Values estimated by a neural network for known or invented materials (not calculations):

ML-r2SCAN run on Mo3Ca on amorphous HfO2 (remark: a learned potential made the glass) finished: unrelaxed work of separation = 2.66 J m⁻²
ML-r2SCAN run on HfO₂ covered by crystalline Ca₃Mn (remark: a learned potential made the glass) finished: unrelaxed work of separation = 3.10 J m⁻²
ML-r2SCAN run on HfO₂ covered by Ir₃Rh, interfacial oxygen 7 nm⁻² (remark: a learned potential made the glass) finished: unrelaxed work of separation = 1.89 J m⁻²
ML-r2SCAN run on HfO₂ covered by largely disordered Hf₃La (remark: a learned potential made the glass) finished: unrelaxed work of separation = 3.83 J m⁻²
ML-r2SCAN run on HfO₂ covered by crystalline Ru₃Sc, interfacial oxygen 7 nm⁻² (remark: a learned potential made the glass) finished: unrelaxed work of separation = 3.72 J m⁻²
ML-r2SCAN run on Al₂O₃ covered by crystalline Mo₃Ir, interfacial oxygen 2 nm⁻² (remark: a learned potential made the glass) finished: unrelaxed work of separation = 2.30 J m⁻²
ML-r2SCAN run on Al₂O₃ covered by CrHf (remark: a learned potential made the glass) finished: unrelaxed work of separation = 3.48 J m⁻²
ML-r2SCAN run on HfO₂ covered by crystalline ZnRu, interfacial oxygen 4.5 nm⁻² (remark: a learned potential made the glass) finished: unrelaxed work of separation = 2.34 J m⁻²